Estimated by a model fitted to DFT

[surrogate r2SCAN+rVV10] Fm-3m Co2MnGa(110) on Fd-3m NdPt2(110): work of separation = 3.41 J/m²